Estimated by a model fitted to DFT

According to surrogate r²SCAN+rVV10, Pd2Si (11-21)/Hf3Si2 (110) has a work of separation of 3.88 J/m2. According to surrogate r²SCAN+rVV10, W5Si3 (110)/FeP2 (010) (remark: this method failed a lab check: work of separation) has a work of separation of 3.23 J/m2. According to surrogate r²SCAN+rVV10, Pm-3m Sc3InN(100) on P4/mmm PdHg(101) has a work of separation of 2.53 J/m2. At the surrogate r²SCAN+rVV10 level, rhombohedral CuAlO2 (01-12)/cubic GaN (100) shows a work of separation of 1.89 J/m2. At the surrogate r²SCAN+rVV10 level, I4/mcm Ta2Ni(110) on P63/mmc BaNiO3(10-10) (remark: this method failed a lab check: work of separation) shows a work of separation of 3.88 J/m2. According to surrogate r²SCAN+rVV10, I4/mmm Pt2Si(101) on Fm-3m RbI(100) (remark: this method failed a lab check: work of separation) has a work of separation of 0.57 J/m2. At the surrogate r²SCAN+rVV10 level, Au(111) on Si-ended CoSi(111) (FeSi structure) (remark: this method has passed no lab check, and failed one on pairs that react) shows a work of separation of 2.74 J/m2. According to surrogate r²SCAN+rVV10, Ca (100)/Ir (110) has a work of separation of 3.61 J/m2.